Estimates, from a fitted model

# ML-estimated average atomic volume [Å³ per atom]; ML-estimated enthalpy of formation from the elements [eV/atom]; ML-estimated Debye temperature θ_D [kelvins]
B$_{0.85}$Au$_{0.15}$ is 8.68 -0.01 621
YPdAs (F-43m, #216) is 19.61 -1.27 279
FeSiO$_3$F is 11.73 -2.60 549
AgSi4S4Cl2 is 22.6 -0.71 249
CuHg2InTe4 is 31.4 -0.24 159
Y$_8$CuHg$_2$H$_{16}$C$_8$Cl$_2$ is 12.37 -0.62 350
B$_4$HC$_6$F$_3$ is 11.23 -0.84 376
Cs$_2$O$_{19}$PSeTa$_3$ is 17.46 -1.87 249
FeH$_2$C$_2$O$_4$ is 12.69 -1.03 346
La$_5$Fe$_3$Cl is 27.3 -0.38 176
V2SnS5 is 18.62 -0.90 321
Lu$_2$Se$_3$ is 27.0 -2.02 216
CuGe$_3$H$_2$SN is 16.22 -0.11 286
Ir$_{4.29}$Zr$_{3.71}$O$_{0.02}$ is 17.71 -0.85 246
Dy3GeS2 (Immm) is 22.7 -1.86 309
RbReI3 is 39.0 -0.69 95.7
LuPd$_2$ (I4/mmm, #139) is 17.71 -0.88 242
BaLu2O4 is 15.05 -3.64 359
FeBi$_6$S$_2$O$_{16}$ is 14.47 -1.45 250
F$_7$FeMnSr (C2/c, #15) is 13.55 -3.16 350
Pr$_2$Gd$_3$Mn$_9$Tl$_6$ is 21.3 -0.24 222
ReAg2Br6 is 27.4 -0.50 125
LiAlTiO$_4$ is 9.81 -3.20 736
K3TbAs2O8 is 16.00 -2.34 341
SReAg (P6$_3$/mmc, #194) is 17.18 -0.16 241
SrAl$_2$S$_4$ is 23.3 -1.74 337
K5Pr4Ge4Se16F is 28.8 -1.39 189
H6PtAu2C6N2 (P21/c) is 12.67 0.13 199
RbFeS$_2$O$_7$ is 14.09 -1.77 357
BrNiBiO$_3$ (P2$_1$3, #198) is 16.19 -1.02 251
CsRb$_2$MoF$_6$ is 20.1 -2.92 220
MoCl4 is 23.9 -1.02 186